Zn3MoO6 (R3) by ML-r2SCAN+U → mean linear CTE at 300 K 11.1 10⁻⁶/K
Ca5Ag3 deposited on InP(001) by ML-r2SCAN meta-GGA → interfacial energy -1.50 J/m^2